* (100) TiNaAs surface [Pnma]: ML-DFT (r2SCAN) work function 2.50 eV
* Ca2CuGe3 [Fmmm], (010) surface: ML-DFT (r2SCAN) work function 2.12 eV
* Ni2AsS2 [P-43m], (210) surface: ML-r²SCAN+rVV10 work function 5.18 eV
* SrRh2Ge4 [P4/mmm], (101) surface: ML-DFT (r2SCAN) work function 3.42 eV
* (0001) Zn35CrO36 surface [P3m1]: ML-DFT (r2SCAN) work function 4.27 eV
* (001) Co2Ni3 surface [I4/mmm]: ML-r²SCAN+rVV10 work function 4.69 eV
* (0001) Te6Cu2Zn surface [P-31m]: ML-DFT (r2SCAN) work function 4.99 eV
* (103) Mg2NiIn surface [P4/mmm]: ML-DFT (r2SCAN) work function 3.82 eV
* (01-11) Hf3WAuCN3 surface [P-3m1]: ML-DFT (r2SCAN) work function 3.48 eV
* (100) Zr10MnSb5 surface [I422]: ML-DFT (r2SCAN) work function 3.94 eV
* (100) La3CSe2 surface [C2/c]: ML-r²SCAN+rVV10 work function 2.63 eV
* (10-10) Li4ZnSi surface [P-3m1]: ML-r²SCAN+rVV10 work function 2.61 eV
* (011) Y3Mg4Ni4 surface [Immm]: ML-DFT (r2SCAN) work function 3.10 eV
* cobalt(II) telluride (CoTe) [P-3m1], (0001) surface: ML-r²SCAN+D4 work function 4.52 eV
* Sc6Sn2N [C2/c], (24-1) surface: ML-DFT (r2SCAN) work function 3.56 eV
* (001) N2Pt3 surface [Cmcm]: ML-DFT (r2SCAN) work function 5.63 eV
* (112) HfTaOs4Ti2 surface [P4/mmm]: ML-DFT (r2SCAN) work function 4.62 eV
* (10-12) titanium aluminum carbide 312 MAX phase surface: ML-DFT (r2SCAN) work function 3.61 eV
* (010) Sc2Ti3Au4 surface [Pnma]: ML-DFT (r2SCAN) work function 4.02 eV
* Sc4Bi3Se [P2/c], (121) surface: ML-r²SCAN+rVV10 work function 3.82 eV
* (10-12) YCu3 surface [P63/mmc]: ML-DFT (r2SCAN) work function 3.48 eV
* Zr6PtPb [F4132], (110) surface: ML-DFT (r2SCAN) work function 3.49 eV
* (11-20) Mn15S3O2 surface [R-3c]: ML-DFT (r2SCAN) work function 3.74 eV
* (110) Si4Tc2Ni8Ir surface [Cmmm]: ML-DFT (r2SCAN) work function 4.82 eV
* (101) RbZn2Sb2 surface [I4/mmm]: ML-DFT (r2SCAN) work function 3.12 eV
* (111) TiCuIn2 surface [P4/mmm]: ML-DFT (r2SCAN) work function 4.29 eV
* (11-20) Li2Tl2Cu surface [R-3m]: ML-DFT-LDA work function 3.90 eV
* (101) Na2Mg3Pb2 surface [P42/mcm]: ML-r²SCAN+rVV10 work function 3.07 eV
* hafnium (Hf) [Fm-3m], (211) surface: ML-r²SCAN+rVV10 work function 3.72 eV
* (20-3) Ti8GaGe2 surface [C2/m]: ML-DFT (r2SCAN) work function 3.90 eV
* Hf2Zr3GaS4 [C2/m], (22-1) surface: ML-DFT (r2SCAN) work function 3.53 eV
* (100) Ti4Mo2N surface [Fd-3m]: ML-r²SCAN+rVV10 work function 3.79 eV